ML estimates for real and hypothetical materials (not simulated directly).

We ran ML-r²SCAN on Ti₄Nb₁₀AlN₁₁ (No. 194) and found that its bulk resistivity at room temperature is 84 micro-ohm cm.
When the interface between PdH and InGaAs₂(001) is calculated with ML-r²SCAN, the interface energy per unit area is 0.14 J m-2.
We ran ML-r²SCAN+rVV10 with HSE06 band edges on Fm-3m CaF2(111) on F-43m CdSe(110) and found that its valence band discontinuity ΔEv (positive if higher in CaF₂) is -4.07 eV.
We ran ML-r²SCAN on the (010) surface of ordered TaW₂.₅Mo₀.₅ (No. 55) and found that its workfunction is 4.73 eV.
When Ba3Sn (Cmcm) is calculated with ML-r²SCAN, the shear elastic modulus is 9.4 GPa.
When RaHf(PO₄)₂ (No. 12) is calculated with ML-r²SCAN, the static relative permittivity is 11.4.
When PtCu₆Au₅ (No. 71) is calculated with ML-r²SCAN, the plasma frequency is 6.75 eV.
When Mg₃Ta₂N₄ (No. 194) is calculated with ML-HSE06, the predicted VBM–CBM gap is 0.67 eV.
We ran ML-HSE06+SOC on the Zn₀.₈₁₂₅Mg₀.₁₈₇₅Se/GaAs₀.₆₂₅P₀.₃₇₅ heterojunction on GaAs(001) (remark: this method failed a lab check) and found that its valence band discontinuity ΔEv (positive if higher in Zn₀.₈₁₂₅Mg₀.₁₈₇₅Se) is -0.94 eV.
We ran ML-r²SCAN on Cu₄Al₃Ge (No. 166) and found that its bulk elastic modulus is 125 GPa.
When 1L antimonene on a Nb₂CS₂ electrode is calculated with ML-r²SCAN+rVV10, the work per unit area to rigidly separate the interface is 0.30 J m-2.
When Cs2Pd2Au (R-3m) is calculated with ML-r²SCAN, the predicted VBM–CBM gap is 0.00 eV.
When glassy Fe₀.₃₉Co₀.₂₄B₀.₃₇ is calculated with ML-r²SCAN (remark: a learned potential made the glass), the ΔE_form is -0.04 eV per atom.
When Ba3CaSb2O9 (P63/mmc) is calculated with ML-HSE06, the predicted VBM–CBM gap is 5.10 eV.
We ran ML-r²SCAN+rVV10 on Si₀.₅₆Hf₀.₄₄O₂ glass (remark: a learned potential made the glass) and found that its modulus of elasticity is 84 GPa.
When β-In0.25Ga1.75O3/β-AlIn0.25Ga0.75O3 on β-Al1.25In0.5Ga0.25O3(−201) is calculated with an ML model of a dielectric-dependent hybrid+SOC (remark: this method failed a lab check), the conduction band discontinuity ΔEc (positive if higher in β-AlIn₀.₂₅Ga₀.₇₅O₃) is 0.63 eV.
We ran ML-r²SCAN+rVV10 on PdLi2F8 (C2/m) and found that its electron band mass is 9.1 m₀.
We ran ML-r²SCAN+rVV10 with HSE06 band edges on hexagonal MnSb(101̄0) deposited on cubic InP(100), coincidence cell 2 (remark: this method failed a lab check) and found that its Schottky barrier height for electrons is 0.46 eV.
We ran ML-r²SCAN on ZnSi₃O₇ (No. 62) and found that its mh* is 5.5 m₀.
When oxygen-site chlorine in C₃₈H₂₈N₂O₈ (No. 2) is calculated with ML-HSE06 (remark: further charges may be stable), the trap level Et − Ev (+1/0) is 1.37 eV.
We ran ML-r²SCAN+U+rVV10 on Ta₂MoMg₆ (No. 162) and found that its formation energy per atom is 0.12 eV per atom.
When LiPF₆ (lithium hexafluorophosphate) (No. 148) is calculated with ML-HSE06, the electronic contribution to the dielectric constant is 1.87.
We ran ML-r²SCAN on GdPd₂Ge₂ (No. 139) and found that its plasma frequency is 5.02 eV.
We ran ML-r²SCAN+rVV10 with HSE06 band edges on monolayer GaSe on Ag(111) (remark: this method failed a lab check) and found that its Schottky barrier height for electrons is 0.59 eV.
When the (100) surface of YbCu₄Ag (No. 216) is calculated with ML-r²SCAN+rVV10, the workfunction is 4.13 eV.
We ran ML-r²SCAN on the (011̄8) surface of Sc₅Zr₃N₈ (No. 166) and found that its workfunction is 2.11 eV.
When Y₂VGeB₃ (No. 187) is calculated with ML-r²SCAN, the bulk resistivity at room temperature is 53 micro-ohm cm.
When NaGe₆BTe₂Se₆ (No. 2) is calculated with ML-r²SCAN, the bulk elastic modulus is 17.3 GPa.
When bilayer Ta2Pd3Cl5 is calculated with ML-r²SCAN+rVV10 (remark: this method failed a lab check), the work of adhesion (Wad) is 0.279 J m-2.
We ran an ML model of a dielectric-dependent hybrid+SOC on the YInO₃/BaSn₀.₅Ge₀.₅O₃ heterojunction on BiLuO₃(001) (remark: this method failed a lab check) and found that its conduction band discontinuity ΔEc (positive if higher in BaSn₀.₅Ge₀.₅O₃) is -2.98 eV.
We ran ML-r²SCAN on amorphous Si61Ta22Ti17 oxynitride with 7% N (remark: a learned potential made the glass) and found that its energy of formation per atom is -2.79 eV per atom.
When Lu₂Ti₂SbO₈ (No. 2) is calculated with ML-r²SCAN+U, the shear elastic modulus is 52 GPa.